Neural-network predictions for known or invented materials (not calculations):

- zircon-type HfSiO4 (101) on top of tetragonal Ba2ZnN2 (101): ML-r2SCAN+rVV10 (remark: this method failed a lab check) work of separation 2.06 J/m²
- β-Mg2Si (110) on top of cubic BAs (110): ML-r2SCAN+rVV10 (remark: this method failed a lab check) work of separation 1.44 J/m²
- orthorhombic VB (001) on top of cubic AlAs (110), coincidence cell 2: ML-r2SCAN+rVV10 (remark: this method failed a lab check) work of separation 2.30 J/m²
- cubic LaZn (100) on top of fcc Au (111), coincidence cell 3: ML-r2SCAN+rVV10 (remark: this method failed a lab check) work of separation 2.95 J/m²
- antifluorite Ir2P (100) on top of rock-salt LiF (100): ML-r2SCAN+rVV10 (remark: this method failed a lab check) work of separation 0.59 J/m²
- hexagonal NiSb (0001) on top of cubic BaSe (100): ML-r2SCAN+rVV10 (remark: this method failed a lab check) work of separation 1.22 J/m²
- tetragonal BaSrTi2O6 (100) [perovskite (110)] on top of rhombohedral CaCN2 (01-12): ML-r2SCAN+rVV10 (remark: this method failed a lab check) work of separation 1.03 J/m²
- trigonal Ag2BaS2 (0001) on top of trigonal BaMg2P2 (0001): ML-r2SCAN+rVV10 (remark: this method failed a lab check) work of separation 1.17 J/m²